Values estimated by a neural network for known or invented materials (not calculations)

| Formula | Symmetry | Case | Functional | Remark | Result |
|---|---|---|---|---|---|
| Rh | P63/mmc | dilute Ca solute | ML-DFT (r2SCAN) | - | solution energy relative to the elemental solute 0.4 eV |
| Pb(111)/YF3(001) (β-YF3 type) interface | - | - | ML-r2SCAN+rVV10 | this method failed a lab check | work of interfacial separation per unit area 0.4 J/m^2 |